{"compound": "Sr", "space_group": "I4/mmm", "system": "dilute Au solute", "method": "ML-r2SCAN", "ΔH_sol (elemental solute reference) [eV]": -0.9}
{"compound": "RuS2(100) with a Nb5Se4(110) overlayer", "method": "ML-r2SCAN+rVV10 with HSE06 band edges", "remark": "this method failed a lab check", "Schottky barrier to the conduction band [eV]": 0.2}